Machine-learning estimates, not calculations

| crystal | system | functional | binding energy (positive if they attract) (between neutral defects) [eV] |
|---|---|---|---|
| silicon | complex of the Si vacancy and an extra, interstitial N atom | ML-estimated HSE06 | 2.83 |